Estimates from a network trained on simulations for known or invented materials (not calculations)

Task: estimate the ML-DD-RSH-CAM result for a vacant N site in Ga2MgN4Si (I-42m) (remark: further charges may be stable).
Answer: (0/−) defect level above the top of the valence band 4.4 eV